Na3CaMg2(PO4)3 (P-1) by ML-HSE06, on the structure from r²SCAN+U, of the electrons alone, at long wavelengths => optical birefringence 0.01
AgInVF6 (P3m1) by ML-r²SCAN+U => energy of the next same-spin conduction band above the lowest conduction band 1.5 eV